Surrogate-model predictions

| Formula | Functional | Remark | Work of separation [J/m²] |
|---|---|---|---|
| tetragonal Ta₃B₂(111)/δ-Ni₂Si(101) interface | ML-predicted r2SCAN+rVV10 | - | 4.81 |
| hexagonal FeSn(202̄1)/hcp Tl(101̄0) interface | ML-predicted r2SCAN+rVV10 | - | 1.12 |
| Zr(0001) on Zr-ended SrZrO3(101) (orthorhombic perovskite structure) | ML-predicted r2SCAN+rVV10 | this method failed a lab check: a work of adhesion's change between two substrates | 2.02 |
| orthorhombic Y₃Ge₅(011)/B2 TiRe(100) interface | ML-predicted r2SCAN+rVV10 | - | 4.29 |
| I4/m Zr5Te4(110) on P63/mmc Ti(10-10) | ML-predicted r2SCAN+rVV10 | - | 2.21 |
| tetragonal SrGa₄(112)/cubic BaF₂(110) interface | ML-predicted r2SCAN+rVV10 | this method failed a lab check: work of separation | 0.62 |
| γ′-Cu₃Al(100)/orthorhombic V₂MoO₈(010) interface | ML-predicted r2SCAN+rVV10 | this method failed a lab check: work of separation | 1.79 |
| CsCl-type ThTe(100)/cubic CoCr₂O₄(100) interface | ML-predicted r2SCAN+rVV10 | this method failed a lab check: work of separation | 4.7 |
| Y(0001) bonded to B-terminated YB₂(0001) | ML-predicted r2SCAN+rVV10 | this method has passed no lab check, and failed one on pairs that react | 5.33 |
| Re(0001) bonded to tetragonal zirconia-structured ZrO₂(001) | ML-predicted r2SCAN+rVV10 | this method failed a lab check: a work of adhesion's change between two substrates | 1.51 |
| Re(0001) bonded to Zr-terminated SrZrO₃(010) | ML-predicted r2SCAN+rVV10 | this method failed a lab check: a work of adhesion's change between two substrates | 1.64 |
| C2/m CoGe(100) on Fm-3m HfN(100) | ML-predicted r2SCAN+rVV10 | - | 2.41 |
| cubic ScPt(110)/perovskite LaRhO₃(100) interface | ML-predicted r2SCAN+rVV10 | this method failed a lab check: work of separation | 3.64 |
| CsCl-type LiTl(110)/cubic ScF₃(100) interface | ML-predicted r2SCAN+rVV10 | this method failed a lab check: work of separation | 0.82 |
| tetragonal SnO₂(101)/hexagonal InN(101̄0) interface | ML-predicted r2SCAN+rVV10 | - | 1.49 |
| cubic TiRu(111)/fluorite CaF₂(111) interface | ML-predicted r2SCAN+rVV10 | this method failed a lab check: work of separation | 0.86 |
| orthorhombic Y₃Ge₅(001)/cubic GaAs(100) interface | ML-predicted r2SCAN+rVV10 | this method failed a lab check: work of separation | 2.05 |
| monoclinic Ti₈Se₃(001)/tetragonal Ga₂Te₅(121) interface | ML-predicted r2SCAN+rVV10 | this method failed a lab check: work of separation | 2.19 |
| Li(110) on TaSi2(10−11) (C40 structure) | ML-predicted r2SCAN+rVV10 | this method has passed no lab check, and failed one on pairs that react | 1.99 |
| orthorhombic Ag₃Sn(100)/trigonal Ta₂C(101̄0) interface | ML-predicted r2SCAN+rVV10 | - | 3.46 |
| trigonal ZrTe₂(0001)/orthorhombic Ta₃N₅(001) interface | ML-predicted r2SCAN+rVV10 | this method failed a lab check: work of separation | 0.59 |
| orthorhombic AuSn₄(010)/trirutile MgSb₂O₆(100) interface | ML-predicted r2SCAN+rVV10 | this method failed a lab check: work of separation | 1.1 |
| tetragonal TaP(001)/monoclinic Sr₂Ru₃O₁₀(100) interface | ML-predicted r2SCAN+rVV10 | - | 4.18 |
| tetragonal Ni₃P(110)/cubic TiW(110) [bcc (110)] interface | ML-predicted r2SCAN+rVV10 | - | 4.26 |
| Ag(111) bonded to V-terminated SrVO₃(001) | ML-predicted r2SCAN+rVV10 | this method has passed no lab check, and failed one on pairs that react | 0.95 |
| rock-salt LiF(100)/rocksaline MgMoN₂(101̄2) interface | ML-predicted r2SCAN+rVV10 | - | 0.64 |
| fcc Th(100)/ferroelectric orthorhombic HfO₂(110) interface | ML-predicted r2SCAN+rVV10 | this method failed a lab check: work of separation | 2.01 |
| rutile IrO₂(110)/rock-salt ErAs(100) interface | ML-predicted r2SCAN+rVV10 | - | 2.3 |
| Fd-3m MgCu2(100) on I4/mmm Ba2ZrS4(001) | ML-predicted r2SCAN+rVV10 | this method failed a lab check: work of separation | 1.39 |
| hexagonal YCu₅(101̄0)/orthorhombic LaRh(010) interface | ML-predicted r2SCAN+rVV10 | - | 1.99 |
| orthorhombic IrSi(101)/cubic LaS(100) interface | ML-predicted r2SCAN+rVV10 | - | 2.23 |
| cubic Sc₃InN(100)/fcc Ni(111) interface | ML-predicted r2SCAN+rVV10 | - | 3.65 |